# Machine-learning estimates for materials that may not exist (not simulated directly)

| Crystal | Theory | Electron barrier [eV] |
|---|---|---|
| Cd(0001) on CuAlO2(01−12) (delafossite structure) | ML-r2SCAN+rVV10 with HSE06 band edges | 1.3 |
| lithium (110) deposited on quartz-structured germanium dioxide (0001) | ML-r2SCAN+rVV10 with HSE06 band edges | 0.3 |